Surrogate-model predictions

Compound  Symmetry  System  Method  Remark  Result
ordered Hf0.5Zr0.5O2  Pc  Ba–Li complex (Ba_{Zr}–Li_{i}), ordered alloy  ML-estimated HSE06  shallow levels aren't counted  Ec − ε(-/3-) 0.21 eV
4H-SiC  P63mc  Br on C's site next to interstitial F  surrogate HSE06  shallow levels aren't counted  donor ionization energy (+/0) 0.79 eV
beta-Ga2O3  C2/m  I on O's site next to Mo on Ga's site  surrogate HSE06  shallow levels aren't counted  Ec − ε(3+/2+) 2.63 eV
carbon (C)  Fd-3m  I–F complex (I_{C}–F_{i})  estimated HSE06  shallow levels aren't counted  Ec − ε(2+/+) 3.21 eV